# A fitted model's guesses

At the ML-r2SCAN with HSE06 band edges level, Ga on Si's site in BaCa2MgSi2O8 (P-3m1) (remark: further charges may be stable) shows an ε(0/-) − E_v of 1.35 eV.
According to ML-DD-RSH-CAM, antisite N on the O sublattice in Ba3P6O6N8 (P-3, trigonal) (remark: further charges may be stable) has an ε(0/-) − E_v of 2.33 eV.
At the ML-HSE06 level, an Al vacancy in AlN (P6cc, hexagonal) (remark: further charges may be stable) shows an ε(0/-) − E_v of 1.76 eV.
At the ML-r2SCAN with HSE06 band edges level, a Rb vacancy in Rb2TlNpO6 (I4/mmm, tetragonal) (remark: further charges may be stable) shows an ε(0/-) − E_v of 0.64 eV.
According to ML-HSE06, antisite Al on the Y sublattice in Y3AlO6 (Cmc2_1, orthorhombic) (remark: further charges may be stable) has an ε(0/-) − E_v of 5.28 eV.
According to ML-DD-RSH-CAM, a H interstitial defect in AgPtO2 (P2/m, monoclinic) (remark: further charges may be stable) has an ε(0/-) − E_v of 2.01 eV.
According to ML-r2SCAN with HSE06 band edges, F vacancy in FrBiF6 (R-3) (remark: further charges may be stable) has an ε(0/-) − E_v of 4.00 eV.
At the ML-DD-RSH-CAM level, F substituting for O in VH14C3N14O6 (Fdd2, orthorhombic) (remark: further charges may be stable) shows an ε(0/-) − E_v of 4.01 eV.
According to ML-HSE06, interstitial F in CdSnF6 (R-3) (remark: further charges may be stable) has an ε(0/-) − E_v of 2.25 eV.
According to ML-r2SCAN with HSE06 band edges, Ga on Ra's site in RaZn3O4 (P2/c) (remark: further charges may be stable) has an ε(0/-) − E_v of 2.37 eV.
According to ML-DD-RSH-CAM, K substituting for Ba in BaAs2O6 (C2/c, monoclinic) (remark: further charges may be stable) has an ε(0/-) − E_v of 2.20 eV.
According to ML-r2SCAN+rVV10 with HSE06 band edges, Ca substituting for Pr in tetragonal PrVO4 (I4_1/amd, tetragonal) (remark: further charges may be stable; 4f levels left out) has an ε(0/-) − E_v of 0.94 eV.
According to ML-r2SCAN+rVV10 with HSE06 band edges, C substituting for Sb in Sr2GaSbS5 (Cmc2_1, orthorhombic) (remark: further charges may be stable) has an ε(0/-) − E_v of 0.56 eV.
According to ML-r2SCAN with HSE06 band edges, a P vacancy in Ca3Ga2P4 (C2/c, monoclinic) (remark: further charges may be stable) has an ε(0/-) − E_v of 0.86 eV.
According to ML-HSE06, N on Se's site in P2Se7 (P-1) (remark: further charges may be stable) has an ε(0/-) − E_v of 0.55 eV.
According to ML-r2SCAN with HSE06 band edges, Li on Zn's site in MgZn3Se4 (P-43m) (remark: further charges may be stable) has an ε(0/-) − E_v of 0.32 eV.